A fitted model's guesses (not simulated directly).

We ran ML-r2SCAN on MnMgCa₂N₄ (space group P2/m, #10) and found that its estimated bandgap is 0.00 eV. We ran ML-r2SCAN on Ca₂SrN (space group Cmcm, #63) and found that its estimated bandgap is 0.00 eV. When NiCo₃La₂Si₄ (space group P4̄m2, #115) is calculated with ML-r2SCAN, the estimated bandgap is 0.00 eV. When Ca3La2GaAg3O12 (space group C2/c) is calculated with ML-r2SCAN+rVV10, the estimated bandgap is 1.30 eV.